Values estimated by a neural network (not calculations).

[ML-r2SCAN] HfNiBi2 [Cmcm]: mean sound speed = 1.57 km/s
[ML-r2SCAN+rVV10] AgP3Ge2H6S [P-1]: mean sound speed = 1.87 km/s
[ML-r2SCAN] ZrCo3Si2 [C2/m]: mean sound speed = 4.33 km/s
[ML-r2SCAN] TmAg2Si2 [I4/mmm]: mean sound speed = 2.95 km/s